Output of a DFT surrogate for materials that may not exist (not calculations)

SrHf0.5Ti0.5O3/PbHfO3 heterojunction, pseudomorphic on KNb0.5Sb0.5O3(001) by an ML model of a dielectric-dependent hybrid + SOC (remark: this method failed a lab check) → VBM of SrHf0.5Ti0.5O3 relative to PbHfO3 -0.96 eV